amorphous SiO2/HfO2 with an oxide layer of 75% Ta and 25% U by ML-r²SCAN (remark: a learned potential made the glass; this method failed a lab check; the HfO2 is largely crystalline) -> threshold shift -0.274 V
Mn₂Ti₃N₅ [C2/m], neutral vacant N site, N-rich limit by ML-r²SCAN -> formation energy 1.23 eV
Sn₂IrO₆ [Cmmm], (010) slab by ML-RPBE -> adsorption energy of Cl by RPBE 0.39 eV
B₀.₆La₀.₄O₁.₅/GaN by ML-r2SCAN with hybrid band edges (remark: a learned potential made the glass; this method failed a lab check) -> electron barrier 2.97 eV